At the ML-r²SCAN with HSE06 band edges level, HfOs on AlN(000-1) (remark: this method failed a lab check) shows an electron barrier of 2.60 eV.